Estimates, from a fitted model

Columns: ML-estimated formation enthalpy [eV per atom]; ML-estimated thermal conductivity [W/(m K)]; ML-estimated melting point [K]; ML-estimated volume per atom [Å³]
K<sub>2</sub>RuBr<sub>6</sub> -1.16 0.63 718 30
K2LuAgCl6 -2.10 0.64 867 28
Ca<sub>3</sub>MoO<sub>6</sub> (P2<sub>1</sub>/c) -2.93 2.81 2274 12.8
Cs<sub>2</sub>LiGaCl<sub>6</sub> -2.01 0.66 722 28
Ti2In3 -0.26 13.9 1379 20
Eu<sub>5</sub>Te<sub>4</sub>H<sub>3</sub>Cl<sub>2</sub> -1.65 1.44 1211 26
NbI<sub>4</sub> (niobium tetraiodide) -0.53 0.85 769 37
Sr3Si4 (P63/m) -0.46 4.62 1448 26